About these data: all values are estimated by a machine-learned model of the named method and are neither calculated nor measured. Some random noise has been added.

At the estimated hybrid DFT (HSE06) level, the pair binding energy for neutral defects (positive if bound) for Na on Si's site next to interstitial vanadium in diamond cubic Si (Fd-3m) is 2.7 eV.
[estimated hybrid DFT (HSE06)] The attachment energy (one extra neutral interstitial joining a neutral cluster, positive if bound) for the defect in germanium made by adding one hafnium atom in an interstitial position to a vacancy decorated with four C on adjacent substitutional sites is about 6.6 eV.
For a system consisting of Be on Ge's site next to Ni on Ge's site in diamond-cubic Ge (Fd-3m), the estimated hybrid DFT (HSE06) binding energy E_b (neutral pair from neutral constituents, positive means attraction) is about -0.04 eV.
Property: Eb (neutral defects, positive means attraction); system: manganese on the silicon site adjacent to an aluminum interstitial defect in zinc-blende Si0.5Ge0.5 (F-43m, #216, an ordered alloy); estimated hybrid DFT (HSE06) value: about 2.3 eV.
Our estimated hybrid DFT (HSE06) estimate of the binding energy of the added interstitial for the Mn_i defect added to a monovacancy with two Sb substituted in its first shell in Si (remark: all defects neutral) is 2.77 eV.
The binding energy (positive if they attract) (between neutral defects) obtained with estimated hybrid DFT (HSE06) for the O_i-W_Ge complex in Ge (germanium) is 1.2 eV.
Result for a Ca–La defect pair (Ca_Si–La_Si) in diamond cubic Si, estimated hybrid DFT (HSE06) level, binding energy (positive if they attract) (between neutral defects): about 2.3 eV.
